Surrogate-model predictions

crystal	functional	remark	work of separation [J/m²]
AuSn(10-10)/HfTe2(0001) junction	ML-predicted r2SCAN+rVV10	-	0.44
TaP(103)/AuZn(110) junction	ML-predicted r2SCAN+rVV10	-	1.76
Gd2BiO2(101)/TmTl(110) junction	ML-predicted r2SCAN+rVV10	-	1.59
YMg(110)/Sr3SnO(100) junction	ML-predicted r2SCAN+rVV10	-	1.43
P4/mbm Hf3Ge2(100) on F-43m ZnS(110)	ML-predicted r2SCAN+rVV10	this method failed a lab check: work of separation	1.93
B13C2(01-12)/CdP2(110) junction	ML-predicted r2SCAN+rVV10	this method failed a lab check: work of separation	2.66
Zr(0001)/Nb(100) junction	ML-predicted r2SCAN+rVV10	-	3.88
MoSi2(001)/IrO2(110) junction	ML-predicted r2SCAN+rVV10	-	4.14
Zr3Te(110)/Cr3C2(001) junction	ML-predicted r2SCAN+rVV10	-	4.28
Sr2Sn(100)/rhombohedral Ga2O3(01-12) junction	ML-predicted r2SCAN+rVV10	-	1.31
Ta(110)/SrO(110) interface	ML-predicted r2SCAN+rVV10	this method failed a lab check: a work of adhesion's change between two substrates	2.26
PtTe2(0001)/NbAu2(10-11) junction	ML-predicted r2SCAN+rVV10	-	1.43